Machine-learning estimates for possibly hypothetical materials (not simulated directly).

trigonal LaYGa$_2$O$_6$ (2$\bar{1}$$\bar{1}$3) surface (P31m), from the bulk band edges by ML-HSE06 => ionization energy 7.28 eV
triclinic CsNaCuGe$_4$O$_{10}$ (010) surface (P$\bar{1}$), from the bulk band edges by ML-HSE06 => ionization energy 6.83 eV
rhombohedral KSmS$_2$ (10$\bar{1}$1) surface (R$\bar{3}$m), from the bulk band edges by ML-r²SCAN+rVV10 (remark: 4f levels left out) => ionization energy 4.83 eV
trigonal BaHfV$_2$O$_8$ (10$\bar{1}$2) surface (P$\bar{3}$m1), from the bulk band edges by ML-r²SCAN => ionization energy 7.74 eV
monoclinic Bi$_2$(SeO$_4$)(TeO$_3$)$_2$ (310) surface (C2/c), from the bulk band edges by ML-HSE06 => ionization energy 7.39 eV
rhombohedral CsBS$_2$ (10$\bar{1}$1) surface (R$\bar{3}$c), from the bulk band edges by ML-r²SCAN+rVV10 => ionization energy 5.33 eV
rhombohedral NdBrF$_2$ (0001) surface (R$\bar{3}$m), from the bulk band edges by ML-r²SCAN (remark: 4f levels left out) => ionization energy 8.09 eV
Ba2Ta2O7 (Cmcm), (010) surface, from the bulk band edges by ML-HSE06 => ionization energy 7.93 eV